A fitted model's guesses:

| compound | symmetry | system | functional | E_form [eV] |
|---|---|---|---|---|
| VYB4 | #55 | neutral vacant vanadium site (Va(V)), vanadium-rich environment | ML-DFT (r2SCAN) | 4.3 |
| Ga2La2Si | #12 | neutral vacant gallium site (Vac(Ga)), gallium-rich environment | ML-DFT (r2SCAN) | 1.6 |
| U5B6 | #65 | neutral vacant boron site (Vac(B)), boron-rich environment | ML-DFT (r2SCAN) | 2.0 |
| Mo3N2 | #70 | neutral vacant nitrogen site (Vac(N)), nitrogen-rich environment | ML-DFT (r2SCAN) | 1.5 |
| C19H12O2S | #2 | neutral vacant oxygen site (Vac(O)), oxygen-rich environment | ML-r2SCAN+rVV10 | 3.0 |
| La32Pt17 | P-4m2 | neutral Pt vacancy, Pt-rich | ML-DFT (r2SCAN) | 2.6 |
| Sc3Bi2Sb | C2/m | neutral Sb vacancy, Sb-rich | ML-r2SCAN+rVV10 | 3.7 |
| Rb2Si4O9 | #2 | neutral vacant oxygen site (Vac(O)), oxygen-rich environment | ML-DFT (r2SCAN) | 5.5 |